ML estimates for known or invented materials:

Calculations on FrScW2O8 (P-421c) with ML-r²SCAN yield a hole effective mass of 6.0 mₑ.
With ML-r2SCAN+rVV10, we obtain for ZnSeF6 (P-1) a hole effective mass of 1.75 mₑ.